Crystal; Symmetry; System; Functional; Result
tetragonal ordered AlSb₀.₅P₀.₅; P-4m2; -; ML-HSEsol; predicted E_g (with SOC) 1.0 eV
tetragonal AgMnAl₂Se₄; I-4; -; ML-r²SCAN shifted to the HSE06 gap; coefficient of direct absorption for 589 nm light 0 per μm
orthorhombic AgGeON; Pmc2₁; -; ML-r2SCAN meta-GGA; maximum d_33 over all directions 5 pC/N
TbCo4Sn; Cmmm; -; ML-r2SCAN meta-GGA; largest gap in the phonon spectrum 0 cm^-1
monoclinic YIn₃O₆; P2₁/c; at 300 kelvin; ML-r2SCAN meta-GGA; frequency at 50% cumulative lattice thermal conductivity 55 cm^-1
BaIn2(P2O7)2; C2/c; -; ML-HSE06 hybrid DFT; optical reflectivity at photon energies below E_g 0.057
tetragonal Zr₄GeN₃; P4/ncc; -; ML-r2SCAN meta-GGA; real permittivity ε′ at 633 nm -8
rhombohedral Hf₃PtSi; R-3c; -; ML-r2SCAN meta-GGA; dip reflectivity R_dip 43 %